Estimates, from a fitted model

# ML-estimated Vickers hardness [gigapascals]
Mg4Cu7 is 4.46
Ti₀.₈₆V₀.₁₄C is 31.7
Co1.8Cr0.2FeGe [Fm-3m] is 6.1
Te₃Si is 1.02
Sc12Mo2C11 is 13.3
Fe₀.₉Y₀.₁BO₃ is 10.0
PtNiRhFe is 1.96
EuEr0.9Sc0.1KSe3 is 1.65